Output of a DFT surrogate

[ML-r2SCAN+rVV10 with HSE06 band edges] ML h-BN/molybdenum disilicide (110) (remark: this method failed a lab check): φBn = 2.6 eV
[ML-r2SCAN+rVV10 with HSE06 band edges] monolayer SnS2 on TiN(110) (remark: this method failed a lab check): φBn = 0.4 eV
[ML-r2SCAN+rVV10 with HSE06 band edges] ML tin disulfide/Ta₂Se (remark: this method failed a lab check): φBn = 0.2 eV
[ML-r2SCAN+rVV10 with HSE06 band edges] ML lead iodide/Pt₃Sn(111) (remark: this method failed a lab check): φBn = 0.6 eV
[ML-r2SCAN+rVV10 with HSE06 band edges] ML antimonene/palladium(111) (remark: this method failed a lab check): φBn = 1.0 eV
[ML-r2SCAN+rVV10 with HSE06 band edges] ML MoSSe (Se side down)/molybdenum disilicide (110) (remark: this method failed a lab check): φBn = 0.7 eV
[ML-r2SCAN+rVV10 with HSE06 band edges] ML hafnium disulfide/ruthenium(101̄0) (remark: this method failed a lab check): φBn = 0.6 eV
[ML-r2SCAN+rVV10 with HSE06 band edges] ML antimony telluride/molybdenum disilicide (110) (remark: this method failed a lab check): φBn = -0.2 eV
[ML-r2SCAN+rVV10 with HSE06 band edges] monolayer GeS on HfSiS (remark: this method failed a lab check): φBn = 1.5 eV
[ML-r2SCAN+rVV10 with HSE06 band edges] ML tin monosulfide/niobium disulfide (remark: this method failed a lab check): φBn = 1.9 eV
[ML-r2SCAN+rVV10 with HSE06 band edges] ML bismuth oxyiodide/zirconium carbide (100) (remark: this method failed a lab check): φBn = -0.5 eV
[ML-r2SCAN+rVV10 with HSE06 band edges] ML indium monoselenide/rhenium(101̄0) (remark: this method failed a lab check): φBn = 1.0 eV
[ML-r2SCAN+rVV10 with HSE06 band edges] monolayer BiOI on Ti3C2Cl2 (remark: this method failed a lab check): φBn = -0.1 eV
[ML-r2SCAN+rVV10 with HSE06 band edges] ML molybdenum diselenide/PtTe (remark: this method failed a lab check): φBn = 1.0 eV
[ML-r2SCAN+rVV10 with HSE06 band edges] ML platinum ditelluride/purple plague (111) (remark: this method failed a lab check): φBn = 0.8 eV
[ML-r2SCAN+rVV10 with HSE06 band edges] ML titanium trisulfide/aluminum(100) (remark: this method failed a lab check): φBn = 0.1 eV
[ML-r2SCAN+rVV10 with HSE06 band edges] ML tin disulfide/scandium(0001) (remark: this method failed a lab check): φBn = 0.9 eV
[ML-r2SCAN+rVV10 with HSE06 band edges] ML MoSSe (S side down)/zirconium carbide (100) (remark: this method failed a lab check): φBn = 0.1 eV
[ML-r2SCAN+rVV10 with HSE06 band edges] ML WSi₂N₄/zirconium silicon telluride (remark: this method failed a lab check): φBn = 1.9 eV
[ML-r2SCAN+rVV10 with HSE06 band edges] ML bismuth oxybromide/tantalum nitride (110) (remark: this method failed a lab check): φBn = -0.5 eV
[ML-r2SCAN+rVV10 with HSE06 band edges] ML α-In₂Se₃ (octahedral indium down)/iridium(111) (remark: this method failed a lab check): φBn = -0.3 eV
[ML-r2SCAN+rVV10 with HSE06 band edges] ML MoSi₂N₄/Td-MoTe₂ (remark: this method failed a lab check): φBn = 1.0 eV
[ML-r2SCAN+rVV10 with HSE06 band edges] ML h-BN/iridium(111) (remark: this method failed a lab check): φBn = 3.8 eV
[ML-r2SCAN+rVV10 with HSE06 band edges] ML bismuth oxychloride/zirconium nitride (100) (remark: this method failed a lab check): φBn = -0.8 eV
[ML-r2SCAN+rVV10 with HSE06 band edges] ML zirconium diselenide/Pt₃Sn(111) (remark: this method failed a lab check): φBn = 0.3 eV
[ML-r2SCAN+rVV10 with HSE06 band edges] ML WSSe (S side down)/yttrium(101̄0) (remark: this method failed a lab check): φBn = 0.8 eV
[ML-r2SCAN+rVV10 with HSE06 band edges] monolayer WSi2N4 on NbN(100) (remark: this method failed a lab check): φBn = 0.1 eV
[ML-r2SCAN+rVV10 with HSE06 band edges] ML lead iodide/nickel disilicide (111) (remark: this method failed a lab check): φBn = 0.2 eV
[ML-r2SCAN+rVV10 with HSE06 band edges] monolayer GaS on Fe(110) (remark: this method failed a lab check): φBn = 0.7 eV
[ML-r2SCAN+rVV10 with HSE06 band edges] monolayer PdSe2 on Fe(110) (remark: this method failed a lab check): φBn = 1.1 eV
[ML-r2SCAN+rVV10 with HSE06 band edges] monolayer GeSe on Cd(0001) (remark: this method failed a lab check): φBn = 0.7 eV
[ML-r2SCAN+rVV10 with HSE06 band edges] ML zirconium diselenide/rhodium(100) (remark: this method failed a lab check): φBn = 0.4 eV